{"compound": "amorphous Al₇Sb₄₀Se₅₃ (at.%)", "method": "ML-r2SCAN+rVV10", "remark": "a learned potential made the glass", "energy of formation [eV per atom]": -0.26}
{"compound": "rhombohedral Li₄TaV₃O₁₂", "space_group": "R3, no. 146", "system": "Li-on-vanadium antisite", "method": "ML-r2SCAN with HSE06 band edges", "remark": "further charges may be stable", "donor level (+/0) above E_v [eV]": 1.66}
{"compound": "orthorhombic Ag₃VS₄", "space_group": "Pmn2₁, no. 31", "system": "carriers: electrons", "method": "ML-HSE06 with spin-orbit coupling where it matters, over all directions", "electron effective mass [m_e]": 2.10}
{"compound": "ZrRh3 on F-terminated diamond(110)", "method": "ML-DFT-r2SCAN", "interfacial energy per unit area (γ_int) [J/m^2]": -3.09}